ML estimates for known or invented materials (not calculations):

crystal; symmetry; case; method; remark; result
ErSF; P4/nmm; -; ML-r²SCAN; -; Debye characteristic temperature 385 K
Mg2GeS4; I-42m, tetragonal; -; ML-r2SCAN shifted to the HSE06 gap; -; ideal solar cell efficiency for a 0.5 μm thick absorber with direct absorption only 0 %
LiY7Ni2; Fd-3m, cubic; -; ML-r²SCAN; -; minimum unscreened plasma energy over polarizations 1.4 eV
PbSiO3; R-3; -; ML-r2SCAN+rVV10; -; Debye characteristic temperature from the first moment of the phonon spectrum 841 K
SrNiF6; R-3m; O on F's site; ML-r2SCAN with HSE06 band edges; further charges may be stable; E_CBM - E(+/0) 2.8 eV
Ti4Cd3PbO12; Pbam, orthorhombic; -; ML-r²SCAN; -; mh* along c 1.9 m0
Zn4Cd3InCo8Ni8Ir8; P-43m, cubic; -; ML-r²SCAN; -; CIELAB lightness 83
La3Cu2Y2; Immm, orthorhombic; -; ML-r²SCAN; -; imaginary dielectric function ε2 (interband only) at 0.5 eV 76
Nd3Zn9Ge2; Immm; -; ML-r²SCAN; -; imaginary dielectric function ε2 (interband only) at 2 eV 24
Gd(CN2)F; Pnma, orthorhombic; -; ML-r²SCAN; -; vibrational Helmholtz energy A_vib at 100 K 89 meV atom⁻¹
Ni2PoO4; Immm; -; ML-r2SCAN+U; -; theoretical density 7.7 g/cm3
RbGePaO5; P21; -; ML-r²SCAN; -; Young's modulus 75 GPa
Y2NiRh; Cmmm, orthorhombic; -; ML-r²SCAN; -; 633 nm reflectance 55 %
TaPdTe5; Cmcm, orthorhombic; -; ML-r²SCAN; -; density of states at the Fermi level with spin-orbit coupling 0.25 per eV per atom
cobalt(0001)/rock salt-type niobium nitride (110) interface; -; -; ML-r2SCAN+rVV10; -; interface distance d_int 2.0 angstrom
Ca2GeS3; Immm, orthorhombic; -; ML-r²SCAN; -; electron effective mass me* along the c direction 6 m0
Hf3Zr3MnTe2; P-62m, hexagonal; -; ML-r²SCAN; -; optical dielectric constant (real part, 633 nm) 1
Y2FeCr6; Fm-3m, cubic; -; ML-r²SCAN; probably metallic, and in good metals electrons carry most of the heat; glass limit of κ_lat 0.8 W/m-K
Mg4Pd2GaAu; Imm2, orthorhombic; -; ML-r²SCAN; -; second-order elastic constant C13 61 GPa
Rb3Y6Ti3As4S18; C2, monoclinic; -; ML-r²SCAN; -; predicted Eg^dir 0.6 eV
Mn2GaCrS6; C2/m, monoclinic; -; ML-r2SCAN+rVV10; -; spin polarization ratio at the Fermi energy (absolute value) 77 %
Li5VO5; C2/m, monoclinic; -; ML-r2SCAN shifted to the HSE06 gap; -; long-wavelength index of refraction 2.1
FeAu6In; R-3, rhombohedral; -; ML-r²SCAN; -; imaginary dielectric function ε2 (interband only) at 2 eV 19
Sc4PtAg3; P4/mmm, tetragonal; -; ML-r²SCAN; -; imaginary dielectric function ε2(633 nm) 6
AsBO3; Cc, monoclinic; -; ML-r2SCAN and r2SCAN+rVV10; -; ionic dielectric constant 2.3
SrCaTi2Sb4; Cmmm, orthorhombic; -; ML-r²SCAN; -; −Re(ε)/Im(ε) at a wavelength of 633 nm 0.0
WIr/AlGaAs2(001) interface; -; -; ML-r2SCAN with HSE06 band edges; this method failed a lab check; Schottky barrier height for holes 0.8 eV
MgPd(110) (Pm-3m)/yttrium dodecaboride (100) (Fm-3m); -; -; ML-r2SCAN+rVV10; -; work function difference (MgPd minus YB12) -0.7 eV
BaCo2GeSb; P21/m, monoclinic; -; ML-r²SCAN; -; average acoustic velocity 2.3 km/s
TaMn20ZnIr3Pt15; Fm-3m; -; ML-r2SCAN+rVV10; -; μ0M 0.00 T
B5H14C11SO3; P1, triclinic; -; ML-r2SCAN+rVV10; -; cohesion energy 5.1 eV atom⁻¹
SrPd2S4; P21/m, monoclinic; -; ML-r²SCAN; -; VB1–VB2 splitting 0.03 eV